crystal & symmetry & case & theory & remark & result \\
\hline
hexagonal Mn$_{3}$SnO$_{8}$ & P6$_{3}$mc, no. 186 & - & ML-r²SCAN+U shifted to the HSE06 gap & - & direct optical absorption coefficient α at λ = 589 nm 0.0 per μm \\
Ba2CuGe2O7 & P-421m & at 300 K & ML-DFT (r2SCAN) & - & median mean free path Λ of thermal energy carriers 14.8 nm \\
monoclinic TlYSnS$_{4}$ & P2$_{1}$/m, no. 11 & - & ML-r²SCAN with spin–orbit coupling & - & conduction-band spin splitting 0.0 meV \\
hexagonal La$_{10}$Sn$_{3}$As$_{3}$ & P-62m, no. 189 & - & ML-DFT (r2SCAN) & - & average elastic wave velocity v$_{m}$ 2.35 km/s \\
monoclinic Na$_{2}$Au$_{4}$S$_{3}$ & C2/m, no. 12 & Se$_\text{S}$ center, in the growth that favours it most & ML-r²SCAN with HSE06 band edges & further charges may be stable & E$_{form}$ at the VBM (q = 0) 0.25 eV \\
monoclinic KHf(CO$_{3}$)(PO$_{4}$) & P2$_{1}$, no. 4 & - & ML-r²SCAN shifted to the HSE06 gap & - & Δn at 589 nm 0.053 \\
trigonal GdCrSO$_{6}$ & P-31c, no. 163 & - & ML-r²SCAN+U & - & ΔE to next VB (same spin) 0.001 eV \\
trigonal Mg$_{2}$SeS & P3m1, no. 156 & - & ML-r²SCAN+rVV10 & - & conduction-band effective mass along c 0.252 mₑ \\
monoclinic Y$_{2}$ScAlNi$_{4}$O$_{10}$ & P2$_{1}$/m, no. 11 & - & ML-r²SCAN+U & - & energetic preference for ferromagnetism over the lowest-lying alternative ordering -57 meV per magnetic atom \\
monoclinic Sr$_{2}$CaMg$_{4}$Al$_{4}$O$_{13}$ & P2$_{1}$, no. 4 & - & ML-DFT (r2SCAN) & - & clamped-ion polarisability 27.9 Å³ per formula unit \\
monoclinic SrGe$_{4}$O$_{9}$ & C2, no. 5 & - & ML-DFT (r2SCAN) & - & crystal density 4.84 g/cm3 \\
MgBe7Zn7CuIr48 & P-6m2 & - & ML-DFT (r2SCAN) & - & transverse acoustic velocity 2.56 km/s \\
Ba2SbVO6 & I4/mmm & - & ML-r²SCAN+U shifted to the HSE06 gap & - & refractive index in the long-wavelength limit 2.07 \\
monoclinic Ag$_{2}$CdSnSe$_{3}$S & Cm, no. 8 & V$_\text{Sn}$ center, in the growth that favours it most & ML-r²SCAN+rVV10 with HSE06 band edges & further charges may be stable & E$_{form}$ at the VBM (q = -1) 3.49 eV \\
MnMo5Se12 & P-62m & - & ML-r²SCAN+rVV10 & - & highest magnetic moment on any atom 2.91 μ_B \\
monoclinic Ag$_{3}$SiP$_{7}$ & P2$_{1}$/m, no. 11 & at 300 K & ML-DFT (r2SCAN) & - & four-phonon scattering as a percentage of all scattering of heat-carrying phonons 11.3 \\